| Compound | Space group | Functional | Result |
|---|---|---|---|
| orthorhombic Ca₂OCl₂ | Ibam | ML-r2SCAN, averaged at 300 K, over all directions | avg. m_h* 3.0 m_0 |
| KBeInF4 | P21/m | ML-r2SCAN+rVV10 | m_h* 1.3 m_0 |